Surrogate-model predictions

ML-estimated HSE06 run on polar orthorhombic HfO2, substitutional Zr on the Hf sublattice beside a Ca atom occupying a Hf site finished: binding energy (positive if they attract) (Ca_Hf(0) + Zr_Hf(0) → Ca_Hf–Zr_Hf(0)) = 0.07 eV